Estimates, from a fitted model

Columns: ML-estimated Debye temperature [K]; ML-estimated thermal conductivity k [W/(cm K)]
SmNa2, 150, 0.193
Nb0.3Zr0.7 (Im-3m), 190, 0.140
TlSBr, 120, 0.0051
Ni2TlO2 (I4/mmm), 220, 0.141
Zn0.09Rh0.91, 450, 0.84
Bi3NiZn, 140, 0.122
Mo5Si1.67P1.33, 410, 0.138
V3B, 650, 0.337
EuP3Ru5, 340, 0.095
Ga6Zr10N, 330, 0.063
Zn13Ce, 340, 0.271
Mn3S4, 320, 0.0229
TaSe1.73Te0.27, 190, 0.0375
Y0.04Pr0.96IP, 200, 0.0093
K2Re3O6, 360, 0.071
CeTe13, 150, 0.0162
Ca2La, 190, 0.124
SbPdPt, 200, 0.113
Ni10Ba5Ge11, 250, 0.132
LaTlTe2 (R-3m), 150, 0.0098
Pd2Bi2Ho (I4/mmm), 160, 0.148
Ba0.9Sr0.1Pb3, 130, 0.088
Ti2ErB2, 500, 0.303
Hg2MnSr2As2O2, 190, 0.0124